# ML estimates for known or invented materials

With ML-r2SCAN+U on a learned potential's paths, we obtain for vacancy-mediated barium self-diffusion in orthorhombic Ba4Mn3O10 [Cmce] (ion charge: 2, path: the easiest) a diffusion barrier of 2.03 eV.
With ML-r2SCAN on a learned potential's paths, we obtain for interstitial sulfur (S_i) diffusion in hexagonal VPS [P63/mmc] (path: the easiest) a diffusion barrier of 0.43 eV.
With ML-r2SCAN on a learned potential's paths, we obtain for vacancy-mediated oxygen self-diffusion in tetragonal Ba3Sc2O5S [P4/mmm] (ion charge: -2, path: the easiest) a diffusion barrier of 0.62 eV.
Calculations on interstitial zinc (Zn_i) diffusion in tetragonal Zn2GeO4 [P4322] (ion charge: 2, path: the easiest) with ML-HSE06 on a learned potential's paths yield a diffusion barrier of 0.24 eV.
With ML-r2SCAN+rVV10 on a learned potential's paths, we obtain for Si migration by the vacancy mechanism in ZnCdSi2Ge2Bi4 [P-3m1] (charge: 3, path: the easiest) a diffusion barrier of 1.26 eV.
Calculations on vacancy-mediated nitrogen self-diffusion in monoclinic BiAl7N8 [Cm] (ion charge: -3, path: the easiest) with ML-HSE06 on a learned potential's paths yield a diffusion barrier of 2.27 eV.
With ML-r2SCAN on a learned potential's paths, we obtain for vacancy-mediated barium self-diffusion in orthorhombic Ba4C5 [Pbam] (path: the easiest) a diffusion barrier of 0.70 eV.
Calculations on Ca migration by the vacancy mechanism in Ca2SnO4 [I4/mmm] (charge: 2, path: the easiest) with ML-HSE06 on a learned potential's paths yield a diffusion barrier of 0.87 eV.
Calculations on vacancy-mediated oxygen self-diffusion in monoclinic BiScO3 [C2/c] (ion charge: -2, path: the easiest) with ML-r2SCAN on a learned potential's paths yield a diffusion barrier of 0.56 eV.
Calculations on interstitial iron (Fe_i) diffusion in hexagonal Ho3Zr2CrFe6Pt8 [P63/mmc] (path: the easiest) with ML-r2SCAN on a learned potential's paths yield a diffusion barrier of 0.89 eV.
Calculations on vacancy-mediated boron self-diffusion in orthorhombic Ni3Al2B2 [Cmmm] (path: the easiest) with ML-r2SCAN on a learned potential's paths yield a diffusion barrier of 0.97 eV.
Calculations on Ac migration by the vacancy mechanism in Ac2GaAlO6 [Fm-3m] (charge: 2, path: the easiest) with ML-r2SCAN on a learned potential's paths yield a diffusion barrier of 4.70 eV.